Machine-learning estimates, not calculations

Within estimated HSE, the Y-Ga pair (YZr–GaO) in monoclinic ZrO2 [P21/c] is found to have an E_b (Ga(O)′′ + Y(Zr)′ -> (Ga(O)-Y(Zr))′′′, positive if bound) of -0.34 eV.

Ca on Ga's site next to Y on Ga's site in wurtzite GaN [P63mc] was studied in ML-estimated HSE (remark: shallow levels aren't counted), where its (+1/0) charge transition level above the VBM equals 0.11 eV.

The Li-Si pair (Li(i)–Si(Al)) in wurtzite AlN was studied in ML-HSE, where its E_b (neutral pair from neutral constituents, positive if bound) equals 1.58 eV.

Within ML-HSE, As on O's site next to interstitial Cu in beta-Ga2O3 [C2/m] is found to have an E_b (Fermi energy at the conduction band edge, positive if bound) of 0.97 eV.

Within ML-estimated HSE, the H-Se pair (H(i)–Se(S)) in 2H-WS2 [P63/mmc] (remark: shallow levels aren't counted) is found to have a (+1/-1) charge transition level above the VBM of 1.13 eV.

Ga on Al's site next to Ta on Al's site in alpha-Al2O3 [R-3c] was studied in ML-estimated HSE, where its E_b (Fermi energy at the conduction band edge, positive if bound) equals -0.18 eV.

Within ML-predicted HSE, the N-Ag pair (N(i)–Ag(In)) in cubic In2O3 is found to have an E_b (Fermi energy at the conduction band edge, positive if bound) of 0.61 eV.

The Ni-Cu pair (Ni(i)–Cu(Si)) in diamond cubic Si was studied in estimated HSE, where its E_b (neutral pair from neutral constituents, positive if bound) equals 0.92 eV.

Within ML-predicted HSE, the C-Br pair (CTi–BrO) in anatase (TiO2) is found to have an E_b (Br(O)••• + C(Ti)• -> (Br(O)-C(Ti))••••, positive if bound) of 1.28 eV.

The In-Ga pair (InB–GaN) in cubic BN [F-43m] was studied in ML-estimated HSE (remark: shallow levels aren't counted), where its (+3/+2) charge transition level above the VBM equals 0.38 eV.

Within ML-estimated r²SCAN, N interstitial migration in hexagonal BeO [P63mc] (wurtzite, q = +3) is found to have a migration barrier of 2.23 eV.

The N-Te pair (N(i)–Te(O)) in quartz-type GeO2 was studied in ML-estimated HSE (remark: shallow levels aren't counted), where its (+2/+1) charge transition level above the VBM equals 1.52 eV.

Within ML-estimated HSE, Ca on Zr's site next to Ga on Hf's site in HfZrO4 [Pc] (an ordered alloy) is found to have an E_b (Ca(Zr)× + Ga(Hf)× -> (Ca(Zr)-Ga(Hf))×, positive if bound) of 0.98 eV.

Within surrogate HSE, the Ti-B pair (TiHf–BHf) in monoclinic HfO2 is found to have an E_b (Fermi level at the host's own trapped hole's level, positive if bound) of 0.24 eV.

The vacancy-Be pair (VGe–BeGe) in diamond-cubic Ge [Fd-3m] was studied in ML-estimated HSE, where its E_b (neutral pair from neutral constituents, positive if bound) equals 0.85 eV.

Within surrogate HSE, the Ga-C pair (GaF–CCa) in cubic CaF2 [Fm-3m] is found to have an E_b (C(Ca)•• + Ga(F)•••• -> (C(Ca)-Ga(F))••••••, positive if bound) of 0.31 eV.

The Sn–vacancy pair moving on the Si sublattice in cubic SiC [F-43m] (3C, q = -2) was studied in estimated HSE, where its migration barrier equals 3.8 eV.

S migration by the interstitial mechanism in ZnSe [F-43m] (zinc-blende, charge 0) was studied in surrogate HSE, where its migration barrier equals 0.75 eV.

The Li-O pair (Li(i)–O(As)) in zinc-blende GaAs [F-43m] was studied in surrogate HSE, where its E_b (neutral pair from neutral constituents, positive if bound) equals 1.33 eV.

Within estimated HSE, the Ga-Ag pair (GaIn–AgIn) in cubic InP [F-43m] (remark: shallow levels aren't counted) is found to have a (-1/-2) charge transition level above the VBM of 0.61 eV.

The Mg-Ga pair (MgSi–GaO) in alpha-quartz SiO2 was studied in ML-HSE, where its E_b (Fermi energy at the conduction band edge, positive if bound) equals -1.68 eV.

Al on Zn's site next to Fe on Ga's site in InGaZnO4 [P2/m] (an ordered alloy) was studied in ML-predicted HSE (remark: shallow levels aren't counted), where its (+1/0) charge transition level below the CBM equals 0.67 eV.

Within ML-predicted HSE, Si interstitial migration in cubic ZnS [F-43m] (zinc-blende, q = +4) is found to have a migration barrier of 2.07 eV.

The Li-C pair (Li(i)–C(N)) in beta-Si3N4 [P63/m] was studied in ML-predicted HSE (remark: shallow levels aren't counted), where its (+2/+1) charge transition level above the VBM equals 0.38 eV.

The N-F pair (NO–FO) in wurtzite ZnO was studied in ML-HSE (remark: shallow levels aren't counted), where its (+4/+1) charge transition level above the VBM equals 0.04 eV.